Estimates for ideal, clean interfaces

We ran ML-r2SCAN+rVV10 on NaCl-type indium monotelluride (110) on a cubic gallium antimonide (110) substrate (remark: this method failed a lab check: work of separation) and found that its work of separation is 0.8 J m⁻².
We ran ML-r2SCAN+rVV10 on hexagonal iron monostannide (20-21) on a hexagonal rhenium (10-11) substrate and found that its work of separation is 3.94 J m⁻².
When B35 CoSn (0001) on an orthorhombic chromium monoboride (111) substrate is calculated with ML-r2SCAN+rVV10, the work of separation is 4.08 J m⁻².
When tetragonal niobium phosphide (103) on a cubic tantalum carbide (100) substrate is calculated with ML-r2SCAN+rVV10, the work of separation is 1.59 J m⁻².
We ran ML-r2SCAN+rVV10 on Sr(111) on Sr2TiO4(001) (K2NiF4 structure) (remark: this method failed a lab check: a work of adhesion's change between two substrates) and found that its work of separation is 0.82 J m⁻².
We ran ML-r2SCAN+rVV10 on silver (111) bonded to boron nitride (110) (zinc blende type) (remark: this method failed its lab check) and found that its work of separation is 0.94 J m⁻².
When cubic Laves phase MgCu2 (100) on a tetragonal niobium phosphide (001) substrate is calculated with ML-r2SCAN+rVV10, the work of separation is 3.58 J m⁻².
We ran ML-r2SCAN+rVV10 on I4/m Ti5Se4(100) on Fd-3m Si(110) (remark: this method failed a lab check: work of separation) and found that its work of separation is 1.38 J m⁻².
We ran ML-r2SCAN+rVV10 on Pm-3m TmTl(111) on P6322 BaAl2O4(0001) (remark: this method failed a lab check: work of separation) and found that its work of separation is 2.57 J m⁻².
When orthorhombic AuSn4 (110) on a hexagonal titanium monoselenide (10-10) substrate is calculated with ML-r2SCAN+rVV10, the work of separation is 1.08 J m⁻².
We ran ML-r2SCAN+rVV10 on monoclinic CaGa4O7 (100) on an orthorhombic germanium selenide (100) substrate and found that its work of separation is 0.85 J m⁻².
We ran ML-r2SCAN+rVV10 on R-3 MgPdF6(11-20) on Imma Zn2SnO4(001) [spinel (100)] and found that its work of separation is 1.13 J m⁻².
We ran ML-r2SCAN+rVV10 on cubic hafnium dodecaboride (111) on a cubic PtSn2 (111) substrate and found that its work of separation is 1.72 J m⁻².
We ran ML-r2SCAN+rVV10 on R-3 ZnGeO3(0001) on P-3m1 Ag2BaS2(0001) and found that its work of separation is 0.84 J m⁻².
When cubic silicon (110) on a rhombohedral Ba2PCl (10-14) substrate is calculated with ML-r2SCAN+rVV10, the work of separation is 1.1 J m⁻².
When tetragonal lead tetrafluoride (001) on a rhombohedral cesium oxide (0001) substrate is calculated with ML-r2SCAN+rVV10, the work of separation is 1.4 J m⁻².
When WC-type zirconium monotelluride (11-20) on a trigonal palladium thiophosphate (0001) substrate is calculated with ML-r2SCAN+rVV10 (remark: this method failed a lab check: work of separation), the work of separation is 0.8 J m⁻².
When orthorhombic Sr2PdO3 (001) on a trigonal CaMg2Sb2 (0001) substrate is calculated with ML-r2SCAN+rVV10, the work of separation is 1.25 J m⁻².
When R-3m CuInO2(01-12) on P42/mmc PtS(101) is calculated with ML-r2SCAN+rVV10, the work of separation is 0.95 J m⁻².
When palladium (001) bonded to CuAl2-structured ditantalum silicide (101) is calculated with ML-r2SCAN+rVV10 (remark: this method has passed no lab check, and failed one on pairs that react), the work of separation is 4.56 J m⁻².
We ran ML-r2SCAN+rVV10 on Pnma Ni2Si(001) on P-31m CaSb2O6(10-11) (remark: this method failed a lab check: work of separation) and found that its work of separation is 2.4 J m⁻².
When monoclinic SrBiO3 (10-1) on a cubic lead sulfide (110) substrate is calculated with ML-r2SCAN+rVV10, the work of separation is 0.99 J m⁻².
We ran ML-r2SCAN+rVV10 on cubic V3Sn (100) on a cubic niobium-germanium (110) substrate and found that its work of separation is 4.33 J m⁻².
When Cu3Au(111) on NbO(110) (niobium monoxide structure) is calculated with ML-r2SCAN+rVV10 (remark: this method has passed no lab check, and failed one on pairs that react), the work of separation is 2.99 J m⁻².
When P-Ti3AlC (100) on a marcasite-type nickel diantimonide (101) substrate is calculated with ML-r2SCAN+rVV10, the work of separation is 2.24 J m⁻².
We ran ML-r2SCAN+rVV10 on face-centered cubic rhodium (110) on a tetragonal Ti5Si4 (101) substrate and found that its work of separation is 5.55 J m⁻².
When H-phase Ti2AlN (0001) on a cubic ScPd3 (110) substrate is calculated with ML-r2SCAN+rVV10, the work of separation is 4.53 J m⁻².
We ran ML-r2SCAN+rVV10 on tetragonal BaZrN2 (001) on a tetragonal barium peroxide (001) substrate and found that its work of separation is 0.75 J m⁻².
We ran ML-r2SCAN+rVV10 on zirconium (0001) bonded to N-terminated δ-MoN-structured molybdenum mononitride (11−20) (remark: this method has passed no lab check, and failed one on pairs that react) and found that its work of separation is 4.43 J m⁻².
We ran ML-r2SCAN+rVV10 on hexagonal strontium (0001) on an orthorhombic Pd2B (010) substrate and found that its work of separation is 2.3 J m⁻².
When orthorhombic germanium monosulfide (001) on an orthorhombic MgTe2O5 (001) substrate is calculated with ML-r2SCAN+rVV10, the work of separation is 0.29 J m⁻².
We ran ML-r2SCAN+rVV10 on orthorhombic hafnium monosilicide (210) on a cubic Nb3Pt (100) substrate and found that its work of separation is 4.22 J m⁻².